In place of calculations or measurements, all entries below give a machine-learned model's estimate of what the named method would yield. Some random noise has been added.

Property: incremental binding energy (separate cluster and interstitial minus the combined complex, all neutral); system: the H interstitial held at a dopant-vacancy complex of composition Ga2V in silicon; estimated HSE06 value: about 2.62 eV.
What does estimated HSE06 give for the binding energy of the added interstitial of the defect in germanium made by adding the Ag interstitial to a vacancy with one Ga on neighbouring lattice sites (remark: all defects neutral)? 3.6 eV.
Going by estimated HSE06, the binding energy (drop in energy from two distant neutral defects to one neutral pair) for a pair of adjacent defects in SiGe, ordered as zinc blende (the real alloy is random) comprising the Cd-on-Ge substitution and Cr occupying one Ge site should be about 0.47 eV.
The short answer is that the estimated HSE06 stepwise interstitial binding energy for a vacant site bordered by two P in substitutional positions in silicon after capturing interstitial Ni (remark: all defects neutral) is 3.47 eV.
Result for the nearest-neighbour pair of the Au_i defect and W at a site normally held by Ge in SiGe (F-43m), estimated HSE06 level, defect binding energy (pair and separate parts all uncharged, positive means bound): 1.4 eV.
The complex binding energy (sum of the two neutral formation energies minus that of the neutral pair) for the Cu_i defect in the first coordination shell of the Sc-on-Si substitution in Si (Fd-3m), according to estimated HSE06, is 2.70 eV.
Within the estimated HSE06 approximation, the binding energy of the added interstitial for the defect in germanium made by adding the Pd interstitial to the vacancy-centred Mg2V cluster (remark: all defects neutral) takes the value 1.6 eV.
Using estimated HSE06, we find that the pair binding energy for Ru on the Ge sublattice and a single H atom replacing Ge on neighbouring sites in SiGe, ordered as zinc blende (the real alloy is random) (remark: all defects neutral) is 0.84 eV.
For the pairwise binding energy for the nearest-neighbour configuration of Ni substituting for Ge and the Au interstitial in germanium (remark: all defects neutral), the estimated HSE06 value is 1.25 eV.
In this work, the neutral binding energy (referenced to the two isolated neutral defects, positive if pairing is favoured) for H at a site normally held by Ge paired with one Zr atom in an interstitial position at nearest-neighbour distance in Ge (Fd-3m) at the estimated HSE06 level is about 3.0 eV.
Estimated HSE06 puts the stepwise interstitial binding energy for a monovacancy with two Be substituted in its first shell in silicon with the O interstitial attached (remark: all defects neutral) at 2.74 eV.
Checked the estimated HSE06 pair dissociation energy (energy needed to split the neutral pair into isolated neutral defects) for the nearest-neighbour pair of the Hf interstitial and Al on the Ge sublattice in SiGe (F-43m) and got 1.8 eV.
When a vacant site bordered by three Ga and one Sn in substitutional positions in Ge (remark: all defects neutral) is treated with estimated HSE06, the cumulative binding energy is 2.4 eV.
In estimated HSE06, the pair binding energy (neutral charge states, negative if unbound) associated with La at a site normally held by Ge immediately neighbouring Ba substituting for Ge in SiGe, ordered as zinc blende (the real alloy is random) is about 1.44 eV.
